formula & symmetry & functional & result \\
\hline
Co4 Pt4 Rb1(130) surface & I4/m, no. 87 & ML-DFT-r2SCAN & electron work function 3.66 eV \\
Mo1 O4 Sn1(100) surface & Cmmm, no. 65 & ML-DFT-r2SCAN & surface energy 1.14 J/m2 \\